formula & symmetry & system & functional & remark & result \\
\hline
glassy ZnO-WO₃-GeO₂ (21 mol% WO₃ and 17 mol% GeO₂, balance ZnO) & - & - & ML-r²SCAN+rVV10 & a learned potential made the glass & ΔE_f -1.8 eV per atom \\
amorphous B75Si16Al9 oxide & - & - & ML-r²SCAN+rVV10 & a learned potential made the glass & E-modulus 34 GPa \\
Sc₂GeTe₄ & Fd3̄m, no. 227 & - & ML-DFT-HSE06 & - & estimated energy band gap 0.8 eV \\
Ti₁₈Cu₁₀Pt₅Rh₃ & C2/m, no. 12 & - & ML-DFT-r2SCAN & - & K_0 167 GPa \\
BaMg₅Rb₂(010) & Immm, no. 71 & - & ML-DFT-r2SCAN & - & E_vac − E_F 2.4 eV \\
Hf3Al2 & P63/mmc & (0001) surface & ML-r²SCAN+rVV10 & - & surface energy per unit area 2.2 J/m2 \\
Cs₂H₂P₂O₇(221) & C2/c, no. 15 & - & ML-DFT-r2SCAN & - & ionization potential 6.5 eV \\
amorphous SiO₂/HfO₂ with a mixed-oxide dipole layer (75% Ba, 25% Hg) & - & - & ML-DFT-r2SCAN & a learned potential made the glass; this method failed a lab check; the HfO2 is largely crystalline & shift in threshold voltage -1.32 V \\
Mg₂Be₂ZnPt₂O₉ & P3m1, no. 156 & - & ML-DFT-r2SCAN & - & estimated energy band gap 2.0 eV \\
glassy Ta₂O₅-SiO₂ (45 mol% SiO₂, balance Ta₂O₅) & - & - & ML-DFT-r2SCAN & a learned potential made the glass & static dielectric constant ε_0 12 \\
SrCrSeO6 & C2 & - & ML-DFT-r2SCAN & without LO-TO splitting & highest optical phonon frequency at Γ 733 cm-1 \\
LaYO₃(001) contacted by Pd(111) & - & - & ML-r²SCAN+rVV10 with HSE06 band edges & this method failed a lab check & n-type barrier height 3.8 eV \\